Learned estimates of DFT results for possibly hypothetical materials (not calculations).

Sc3Co2As3S14 in P2/c by ML-r2SCAN+rVV10 -> bulk over shear modulus 1.79